| Compound | Symmetry | Case | Method | Result |
|---|---|---|---|---|
| trigonal nickel dioxide | P-3m1 | (0001)-oriented surface, from the bulk band edges | ML-HSE06 hybrid DFT | ionization potential 9.50 eV |
| orthorhombic TaRhH₃ | Cmcm | - | ML-r2SCAN meta-GGA | bulk modulus 212 GPa |